Within ML-r2SCAN, Ru3Ge7 in #229 is found to have a resistivity ρ at 300 K of 104 uOhm cm. Within ML-DD-RSH-CAM, the Vac_Cs defect in Cs3BAsP in #9 (remark: further charges may be stable) is found to have a (+/0) CTL above the VBM of 0.31 eV.